Rough figures, taken from calculations and perturbed at random

approximate DFT (r2SCAN) predicts that diffusion of interstitial B in zinc blende ZnS (q = +3) has a 3D migration energy barrier Em of 1.36 eV.
approximate DFT (r2SCAN) predicts that diffusion of interstitial Ni in ordered zinc blende In0.5Ga0.5As (q = +1, unpaired electrons: 1) (remark: The search reached its limit of time before it had tried every likely hop, so a lower path is likelier than usual) has a migration energy in the (0 0 1) plane of 0.47 eV.
approximate DFT (r2SCAN) gives diffusion of interstitial K in GaP (gallium phosphide) (q = +1) a 3D migration energy barrier Em of 1.25 eV.
approximate DFT (r2SCAN) gives diffusion of interstitial W in 4H-SiC (q = 0) a migration energy in the (0 0 1) plane of 2.87 eV.
approximate DFT (r2SCAN) gives migration of the C_O–V_O pair in MgO (magnesium oxide) (q = 0, unpaired electrons: 2) (remark: If the spin changes on the way, to 0 unpaired electrons, the barrier in r2SCAN could be as low as 3.45 eV; If the spin changes on the way, to 0 unpaired electrons, the barrier in HSE06 could be as low as 3.22 eV) a 3D migration energy barrier Em of 3.85 eV.
approximate hybrid DFT (HSE06) predicts that migration of the Al_Hf–V_Hf pair in polar orthorhombic HfO2 (q = -5) (remark: The guest and the vacancy have formal charges of one sign, so they may repel, and be kept together only by the definition) has a migration energy barrier along the [0 0 1] direction of 2.21 eV.
approximate DFT (r2SCAN) predicts that diffusion of interstitial Fe in corundum Al2O3 (q = +3, unpaired electrons: 1) (remark: 1 of the search's elastic bands or relaxations gave no result, which could hide a lower path; If the spin changes on the way, to 3 unpaired electrons, the barrier in r2SCAN in the smaller cell could be as low as 3.35 eV; If the spin changes on the way, to 5 unpaired electrons, the barrier in r2SCAN could be as low as 2.87 eV; In HSE06 the form with 5 unpaired electrons is 0.38 eV lower, and its own barrier is 2.80 eV) has a migration energy barrier along the [0 0 1] direction of 3.53 eV.
approximate hybrid DFT (HSE06) predicts that diffusion of interstitial Cl in orthorhombic Si2N2O (q = -1) has a migration energy barrier along the [0 0 1] direction of 0.56 eV.
approximate DFT (r2SCAN) gives Cl migration by the interstitial mechanism in ZrO2 in P21/c (monoclinic, charge +1) (remark: The r2SCAN search in 96 sites also met a path whose top is at only about 1.2 eV) a migration energy in the (1 0 0) plane of 1.96 eV.
approximate hybrid DFT (HSE06) gives diffusion of interstitial Ag in rutile SnO2 (q = +1) a migration energy barrier along the [0 0 1] direction of 0.23 eV.
approximate DFT (r2SCAN) predicts that migration of the Mn_Co–V_Co pair in hcp Co has a 3D migration energy barrier Em of 0.85 eV.
approximate hybrid DFT (HSE06) predicts that diffusion of interstitial Hf in bixbyite In2O3 (q = +4) (remark: In r2SCAN a form with the displaced host atom further from the guest, or the host further rearranged, lies up to 0.9 eV below the lowest compact form) has a 3D migration energy barrier Em of 2.22 eV.
approximate DFT (r2SCAN) predicts that diffusion of interstitial W in Ge (q = +1, unpaired electrons: 1) (remark: The search reached its limit of time before it had tried every likely hop, so a lower path is likelier than usual; If the spin changes on the way, to 3 unpaired electrons, the barrier in r2SCAN in the smaller cell could be as low as 0.66 eV) has a 3D migration energy barrier Em of 0.62 eV.
approximate DFT (r2SCAN) predicts that diffusion of interstitial Cl in zinc blende BN (q = +1) has a 3D migration energy barrier Em of 2.46 eV.
approximate DFT (r2SCAN) gives diffusion of interstitial La in rhombohedral YOF (q = +3) (remark: In r2SCAN the search met a form with two or more host atoms on other elements' sites, 3.7 eV under the path's top) a migration energy in the (0 0 1) plane of 3.87 eV.
approximate DFT (r2SCAN) predicts that Ag migration by the interstitial mechanism in SiO2 in P3221 (α-quartz, charge 0, unpaired electrons: 1) (remark: The lowest form's or the saddle's largest moves, in the smaller cell and then in HSE06, add up to over 0.8 Å, so HSE06's value is less sure) has a migration energy barrier along the [0 0 1] direction of 0.39 eV.
approximate DFT (r2SCAN) gives diffusion of interstitial Cr in InP (indium phosphide) (q = +1, unpaired electrons: 5) a 3D migration energy barrier Em of 0.74 eV.
approximate hybrid DFT (HSE06) gives diffusion of interstitial Ti in rhombohedral LaAlO3 (q = +4) (remark: In r2SCAN a form with the displaced host atom further from the guest, or the host further rearranged, lies up to 0.3 eV below the lowest compact form) a 3D migration energy barrier Em of 2.47 eV.